Surrogate-model predictions

| formula | method | remark | work of separation [J/m²] |
|---|---|---|---|
| hexagonal Y₅Ge₃(0001) deposited on hexagonal niobium disilicide (0001) | estimated r2SCAN+rVV10 | - | 2.68 |
| cubic scandium antimonide (100) deposited on rhombohedral Ge₄As₂Te₇(0001) | estimated r2SCAN+rVV10 | this method failed a lab check: work of separation | 0.39 |
| rhombohedral ferric oxide (0001) deposited on rhombohedral RbLuSe₂(0001) | estimated r2SCAN+rVV10 | - | 0.68 |
| cubic YPt₃(110) deposited on orthorhombic antiperovskite Sr₃SiO(100) | estimated r2SCAN+rVV10 | this method failed a lab check: work of separation | 2.7 |
| cubic hafnium carbide (100) deposited on rhombohedral iridium trifluoride (10-11) | estimated r2SCAN+rVV10 | this method failed a lab check: work of separation | 2.67 |
| Pnma PtSi(101) on P-3m1 PdTe2(0001) | estimated r2SCAN+rVV10 | - | 1.42 |
| fcc silver(111) deposited on tetragonal manganese dioxide (100) | estimated r2SCAN+rVV10 | this method failed a lab check: work of separation | 1.22 |
| AlB2-type yttrium disilicide (10-11) deposited on WC-type molybdenum phosphide (0001) | estimated r2SCAN+rVV10 | - | 4 |